Estimates for ideal, clean interfaces

Task: estimate the estimated r²SCAN+rVV10 result for Zn(0001) [P63/mmc] on CoSi(111) [P213].
Answer: interface separation energy 2.7 J/m^2

Task: estimate the estimated r²SCAN+rVV10 result for Mn2Au(103) [I4/mmm] on Mo(110) [Im-3m].
Answer: interface separation energy 4.1 J/m^2

Task: estimate the estimated r²SCAN+rVV10 result for NbRh3(111) [Pm-3m] on MoO2(10-1) [P21/c].
Answer: interface separation energy 2.6 J/m^2

Q: What does estimated r²SCAN+rVV10 give for MoSi2(001) [I4/mmm] on SiC2N4(100) [Pn-3m] (remark: this method failed a lab check: work of separation)?
A: The interface separation energy is 1.3 J/m^2.

Q: What does estimated r²SCAN+rVV10 give for SnSe(100) [Pnma] on Sc2O2S(0001) [P63/mmc]?
A: The interface separation energy is 0.4 J/m^2.

Q: What does estimated r²SCAN+rVV10 give for Sm(0001) [P63/mmc] on ZnO(10-10) [P63mc] (remark: this method failed a lab check: work of separation)?
A: The interface separation energy is 2.6 J/m^2.

Task: estimate the estimated r²SCAN+rVV10 result for P63/mmc AuSn(0001) on C2/m NbTe2(20-1).
Answer: interface separation energy 0.9 J/m^2

Q: What does estimated r²SCAN+rVV10 give for Sc2C(0001) [P-3m1] on WS2(0001) [P63/mmc] (remark: this method failed a lab check: work of separation)?
A: The interface separation energy is 2.6 J/m^2.